# Estimates from a network trained on simulations for real and hypothetical materials

Task: estimate the ML-DFT (r2SCAN) result for the Ti–V exchange defect in Ti3V5 in C2, no. 5 (charge: 0).
Answer: energy to exchange two nearby atoms -0.03 eV

Q: What does ML-r²SCAN and r²SCAN+rVV10 give for Si8H16Au2N8Zn in C2/m, no. 12?
A: The electronic permittivity is 3.56.

Q: What does ML-DFT (r2SCAN) give for Dy3Ir3Ga8 in Immm?
A: The bulk modulus is 119 GPa.

Task: estimate the ML-HSE06 with spin–orbit coupling result for a ZnTe/AlAs0.1875Sb0.8125 heterostructure, coherently strained to (001)-oriented InP (remark: this method failed a lab check).
Answer: electron barrier from the first layer into the second -0.45 eV

Task: estimate the ML-DFT (r2SCAN) result for Mg8Cu2Si3AsRh6 in Cmmm, no. 65.
Answer: predicted band gap 0.00 eV

Task: estimate the ML-r²SCAN+rVV10 result for C2/c LaNbO4(110) on Fm-3m CaF2(111) (remark: this method failed a lab check).
Answer: work of separation 0.66 J/m²

Task: estimate the ML-r²SCAN+U result for K4UTl3F11 in Immm.
Answer: formation energy -2.94 eV per atom

Q: What does ML-DD-RSH-CAM give for V_P in Mg6BaGe2P6 in Imma, no. 74 (remark: further charges may be stable)?
A: The transition level above valence band (+1/0) is 1.29 eV.

Task: estimate the ML-r²SCAN+rVV10 with HSE06 band edges result for Sb(0001)/KCl(001) (rock salt type).
Answer: electron barrier 3.60 eV

Task: estimate the ML-RPBE result for the (001) surface of Bi3Te4 in Immm.
Answer: adsorption energy of H by RPBE 0.48 eV

Q: What does ML-RPBE give for the (10-13) InCo3Zr2 surface in P63/mmc, no. 194?
A: The adsorption energy of N by RPBE is -1.47 eV.

Task: estimate the ML-r²SCAN with HSE06 band edges result for Ti3Rh5/AlAs(110) (remark: this method failed a lab check).
Answer: electron barrier 0.84 eV